Task: estimate the ML-r2SCAN meta-GGA result for PrY4HoTc2PdO17 (space group P-42_1m).
Answer: Young's modulus 151 GPa